Estimates for ideal, clean interfaces

Within surrogate r2SCAN+rVV10, RbLuO2 (10-14) covered by BaSi2O5 (100) is found to have an interfacial work of separation of 0.8 J/m2.
Bi2O2Se (103) covered by NiB (110) was studied in surrogate r2SCAN+rVV10 (remark: this method failed a lab check: work of separation), where its interfacial work of separation equals 1.6 J/m2.
PrHg (110) covered by ZrGe2 (010) was studied in surrogate r2SCAN+rVV10, where its interfacial work of separation equals 2.2 J/m2.
GaP (110) covered by cubic GaN (110) was studied in surrogate r2SCAN+rVV10, where its interfacial work of separation equals 1.7 J/m2.
Pd4S (001) covered by ThNi2 (10-11) was studied in surrogate r2SCAN+rVV10, where its interfacial work of separation equals 3.8 J/m2.
CdTe (110) covered by NbGa3 (101) was studied in surrogate r2SCAN+rVV10 (remark: this method failed a lab check: work of separation), where its interfacial work of separation equals 1.2 J/m2.
Re(0001) on TaB(111) (CrB structure) was studied in surrogate r2SCAN+rVV10 (remark: this method has passed no lab check, and failed one on pairs that react), where its interfacial work of separation equals 5.1 J/m2.
the K (110)/TeO2 (101) interface was studied in surrogate r2SCAN+rVV10 (remark: this method failed a lab check: a work of adhesion's change between two substrates), where its interfacial work of separation equals 1.1 J/m2.
Tl2PtCl6 (111) covered by Sc2C (0001) was studied in surrogate r2SCAN+rVV10 (remark: this method failed a lab check: work of separation), where its interfacial work of separation equals 3.5 J/m2.
Cr5B3 (101) covered by ScAl3 (110) was studied in surrogate r2SCAN+rVV10, where its interfacial work of separation equals 3.9 J/m2.
Ti4O5 (101) covered by Ag (111) was studied in surrogate r2SCAN+rVV10, where its interfacial work of separation equals 2.2 J/m2.
tetragonal YSi2 (001) covered by NiB (010) was studied in surrogate r2SCAN+rVV10, where its interfacial work of separation equals 2.5 J/m2.